FeCo6Zn5 (space group Cmmm, #65)
functional: ML-r2SCAN, from the Fermi surface
mean intraband plasma frequency: 3.86 eV

Al0.625Ga0.375P–MgS0.5Se0.5 heterointerface grown on GaAs0.5Sb0.5(001)
functional: ML-HSE06 + spin-orbit coupling
remark: this method failed a lab check
conduction band step from Al0.625Ga0.375P to MgS0.5Se0.5: 0.63 eV

1T-TaS2/PdSe2 monolayer junction
functional: ML-r2SCAN+rVV10
unrelaxed work of adhesion: 0.29 J m-2

RbAgF3 (space group Pm-3m, #221)
functional: ML-DFT (r2SCAN)
rigidity modulus: 24.8 GPa

LaSbTe3 (space group Pnma, #62), Sb antisite on the Te site
functional: ML-r2SCAN+rVV10 with HSE06 band edges
remark: further charges may be stable
acceptor level (0/−1) above Ev: 0.01 eV

PtTe/MoS2 monolayer junction
functional: ML-r2SCAN+rVV10
unrelaxed work of adhesion: 0.33 J m-2

amorphous HfO2-doped ZrO2 (11 mol% HfO2)
functional: ML-r2SCAN with HSE06's shift
remark: a learned potential made the glass; this method failed a lab check
predicted E_Tauc: 5.07 eV

Sr3Ti2O7 (space group I4/mmm, #139)
functional: ML-DFT (r2SCAN)
direction-averaged coefficient of linear thermal expansion (CLTE) at 300 K: 11.6 ppm/K

boron trioxide (space group C2/m, #12), Li interstitial defect
functional: an ML model of the study of a defect (r2SCAN, against HSE06's band edges)
remark: further charges may be stable
mid-gap defect formation energy in the most favourable chemical-potential limit: 0.93 eV

HoGaPO (space group P6_3/mmc, #194), Pt interstitial defect
functional: an ML model of the study of a defect (r2SCAN, against HSE06's band edges)
remark: further charges may be stable
mid-gap defect formation energy in the most favourable chemical-potential limit: 2.44 eV

RaGe4O9 (space group P321), Al on Ge's site
functional: ML-hybrid DFT (HSE06)
remark: further charges may be stable
acceptor level (0/−1) above Ev: 1.14 eV

Pb3Si5O12 (space group Ia-3d, #230)
functional: ML-r2SCAN+U
predicted energy band gap: 3.35 eV